# Output of a DFT surrogate for materials that may not exist (not calculations)

Compound  Space group  Method  Bulk modulus [GPa]
ordered GaTe0.0625Se0.9375  #8  ML-r²SCAN+D4  29.0
Pt6PdLi  #225  ML-r2SCAN meta-GGA  229
AgLa2CsSe4  #160  ML-r²SCAN+rVV10  40.5
Gd2Sb2Os4CN  #63  ML-r2SCAN meta-GGA  182